# Learned estimates of DFT results (not calculations)

[ML-DFT-r2SCAN] a-Fe65B15P14Co6 (remark: a learned potential made the glass): bond length averaged over all bonds = 2.474 angstrom
[ML-r2SCAN+rVV10] non-crystalline In26Te74 (remark: a learned potential made the glass): bond length averaged over all bonds = 2.860 angstrom
[ML-r2SCAN+rVV10] non-crystalline 68.4SiO2-24.3K2O-7.2P2O5 (mol%) (remark: a learned potential made the glass): bond length averaged over all bonds = 2.224 angstrom
[ML-r2SCAN+rVV10] amorphous Zr71H29 at 2.302 g/cm³ (remark: a learned potential made the glass): bond length averaged over all bonds = 2.609 angstrom